{"compound": "Bi3O5Sb10", "space_group": "Fmm2, orthorhombic", "method": "ML-DFT-HSE06", "predicted band gap [eV]": 0.00}
{"compound": "MgSc2O4", "space_group": "Imma", "method": "ML-DFT-HSE06", "predicted band gap [eV]": 5.73}
{"compound": "Sn5Te6", "space_group": "P-1", "method": "ML-DFT-HSE06", "predicted band gap [eV]": 0.00}
{"compound": "AsBiTe3", "space_group": "R3m, rhombohedral", "method": "ML-DFT-HSE06", "predicted band gap [eV]": 0.69}
{"compound": "AgHgPd", "space_group": "F-43m, cubic", "method": "ML-DFT-HSE06", "predicted band gap [eV]": 0.00}
{"compound": "SrMg2O3", "space_group": "P-1", "method": "ML-GW (G0W0@r²SCAN)", "predicted band gap [eV]": 6.00}
{"compound": "AgInSnTe3", "space_group": "Cmcm, orthorhombic", "method": "ML-DFT-HSE06", "predicted band gap [eV]": 0.00}
{"compound": "C30H20Co2N6O8", "space_group": "P-1, triclinic", "method": "ML-DFT-HSE06", "predicted band gap [eV]": 3.24}
{"compound": "BaLiSe3Y", "space_group": "Cmcm, orthorhombic", "method": "ML-DFT-HSE06", "predicted band gap [eV]": 2.32}
{"compound": "Rb2PdF6", "space_group": "Fm-3m", "method": "ML-DFT-HSE06", "predicted band gap [eV]": 4.70}
{"compound": "GeLi4Rb4SnTe8", "space_group": "R-3, rhombohedral", "method": "ML-DFT-HSE06", "predicted band gap [eV]": 1.16}
{"compound": "AgBr5Li4", "space_group": "P3m1, trigonal", "method": "ML-DFT-HSE06", "predicted band gap [eV]": 3.46}
{"compound": "Br3Cl2Er2SnTi", "space_group": "C2, monoclinic", "method": "ML-DFT-HSE06", "remark": "4f levels left out", "predicted band gap [eV]": 1.19}
{"compound": "As3Be2Ge2P", "space_group": "C2, monoclinic", "method": "ML-GW (G0W0@r²SCAN)", "predicted band gap [eV]": 1.53}
{"compound": "CsKMnI4", "space_group": "P21/m", "method": "ML-DFT-HSE06", "predicted band gap [eV]": 4.23}
{"compound": "IrK3Rh2Se6", "space_group": "C2/m, monoclinic", "method": "ML-GW (G0W0@r²SCAN)", "predicted band gap [eV]": 1.60}
{"compound": "BrGd2IO2", "space_group": "P4mm, tetragonal", "method": "ML-DFT-HSE06", "predicted band gap [eV]": 4.57}
{"compound": "CoMoP2", "space_group": "P6_3/mmc, hexagonal", "method": "ML-DFT-HSE06", "predicted band gap [eV]": 0.00}
{"compound": "Ga2TaO3", "space_group": "P2", "method": "ML-DFT-HSE06", "predicted band gap [eV]": 0.00}
{"compound": "Ge3S8Si", "space_group": "Pmmm, orthorhombic", "method": "ML-DFT-HSE06", "predicted band gap [eV]": 1.73}
{"compound": "RaIrSeO6", "space_group": "P312", "method": "ML-DFT-HSE06", "predicted band gap [eV]": 1.61}
{"compound": "Bi5Br4Cl4La3O8", "space_group": "Cmm2, orthorhombic", "method": "ML-DFT-HSE06", "predicted band gap [eV]": 3.54}
{"compound": "CsKS2SeSi", "space_group": "R3m, rhombohedral", "method": "ML-DFT-HSE06", "predicted band gap [eV]": 3.56}
{"compound": "CoPSe4", "space_group": "P-1", "method": "ML-DFT-HSE06", "predicted band gap [eV]": 1.36}
{"compound": "As4Cd2GeSn", "space_group": "I-4, tetragonal", "method": "ML-GW (G0W0@HSE06)", "predicted band gap [eV]": 0.45}
{"compound": "CoPd6Cu", "space_group": "P4/mmm", "method": "ML-DFT-HSE06", "predicted band gap [eV]": 0.00}
{"compound": "BaF12Hg3Rb4", "space_group": "Im-3, cubic", "method": "ML-DFT-HSE06", "predicted band gap [eV]": 3.66}
{"compound": "F12H6O6Sc5Tl", "space_group": "P-1, triclinic", "method": "ML-DFT-HSE06", "predicted band gap [eV]": 4.85}
{"compound": "Ac14CuH20N10O8", "space_group": "P-1, triclinic", "method": "ML-DFT-HSE06", "predicted band gap [eV]": 2.21}
{"compound": "Br6NpTl", "space_group": "P-31m, trigonal", "method": "ML-DFT-HSE06", "predicted band gap [eV]": 1.25}
{"compound": "O8SnTe2Y", "space_group": "Cmmm, orthorhombic", "method": "ML-DFT-HSE06", "predicted band gap [eV]": 0.00}
{"compound": "LLGG garnet", "method": "ML-DFT-HSE06", "predicted band gap [eV]": 4.91}